Output of a DFT surrogate:

Rb3Sr2NbO6 (C2) by ML-r²SCAN+rVV10 → energy difference between the first and second conduction bands 0.38 eV
Ca2Pt4Sb3 (Cmce) by ML-r2SCAN meta-GGA → interband imaginary permittivity ε″ at 1.5 eV 21.0
F-43m InSb(110) on Fddd Sc2Te3(001) by ML-r²SCAN+rVV10 → interface dipole Δ -0.30 eV
Sc21Ti5Cu3Cl7 (Pm-3n) by ML-r2SCAN meta-GGA → Pugh's ductility index (B/G) 1.70
Co2InMg8 (C2/m, No. 12) by ML-r2SCAN meta-GGA → interband imaginary permittivity ε″ at 1.25 eV 42.8
Co2Ge4NbPt3 (P-4m2, No. 115) by ML-r2SCAN meta-GGA → formation energy with SOC -0.29 eV atom⁻¹
F11Lu9S8 (C2/m, No. 12) by ML-r²SCAN+rVV10 → total magnetic moment per atom 0.000 μB per atom
BaF2O6Sb2Sr (P2_1/c, No. 14) by ML-r2SCAN meta-GGA → bandgap (r2SCAN, SOC not included) 3.05 eV
B7In3O13Te (F-43c, No. 219) by ML-r²SCAN+U → vib. free energy (100 K) 107.4 meV per atom
B3CaFeO7 (Cmme, No. 67), (221) facet by ML-r2SCAN meta-GGA → mean in-plane tensile surface stress 1.13 N/m
SmF3 (Pm-3m) by ML-r²SCAN + SOC → valence-band linear Rashba/Dresselhaus spin-splitting coefficient 0.0000 eV Å
HgLa3O (Imma, No. 74) by ML-r2SCAN meta-GGA → S-wave velocity V_S 1.82 km/s
CrGeOs (Ima2, No. 46) by ML-r2SCAN meta-GGA → lowest free-carrier plasma energy 1.19 eV
Ga2Pd8Se (Ima2, No. 46) by ML-r2SCAN meta-GGA → C33 189 GPa
BaGeO9Si3 (P-6c2, No. 188) by ML-r2SCAN meta-GGA → highest longitudinal piezoelectric charge constant d 0.4 pC/N
Mn2GeTe4 (C2/m) by ML-r²SCAN+rVV10 → C66 20.5 GPa
Zn2OS (Cm) by ML-r2SCAN meta-GGA → highest shear-mode piezoelectric charge coefficient 8.8 pC/N
Au2GaGe4Sb3Sc2 (P4/nmm, No. 129) by ML-r2SCAN meta-GGA → vib. free energy (1000 K) -477 meV per atom
Ba5Hf2InW3O19 (P-3m1) by ML-r2SCAN meta-GGA → maximum plasma frequency 1.67 eV
Sr3H22C16S8N10 (P1), (010) surface, from the bulk band edges by ML-r2SCAN meta-GGA → electron affinity χ 2.11 eV
Ba4F17Tb3 (P1, No. 1) by ML-r2SCAN meta-GGA → density of states effective mass of holes 17.2 m_e
Ag6CaLaSn2Zn (Pm, No. 6) by ML-r2SCAN meta-GGA → total DOS at the Fermi energy 0.355 per eV per atom
KCd2F5 (Cmmm) by ML-HSE06 hybrid DFT → density 4.40 g/cm3
strontium dibromide (Pnnm, No. 58) by ML-r²SCAN+rVV10 and r²SCAN → average longitudinal optical (LO) phonon energy 19.1 meV
BRhSc (Imm2, No. 44) by ML-r2SCAN meta-GGA → reflectivity for light of wavelength 650 nm 50.4 %
NiPtRhZr (Pmmm, No. 47) by ML-r2SCAN meta-GGA → reflectivity for light of wavelength 650 nm 56.6 %
Ga3Ir2Sr (Cmcm, No. 63) by ML-r2SCAN meta-GGA → density 9.9 g/cm3
Sr9Mg22ScZn13Pd (F-43m) by ML-r2SCAN meta-GGA → absorption cross section per unit volume of a small sphere in water from 400 to 700 nm 19.7 μm²/μm³
Li2TiBr2Cl4 (I4/mmm) by ML-r²SCAN+rVV10 shifted to the HSE06 gap → Abbe number 8.5
AgCsGe2N2O2 (Pca2_1, No. 29) by ML-r2SCAN meta-GGA → maximum g_33 over all directions 14 mV m/N
AlBO10SbY3 (R3m, No. 160) by ML-r²SCAN+U → vib. free energy (600 K) -20 meV per atom
P6/mmm VB2(10-11) on P42/nmc HfO2(100), fit 2 by ML-r²SCAN+rVV10 with HSE06 band edges (remark: this method failed a lab check) → Schottky barrier to the valence band 3.95 eV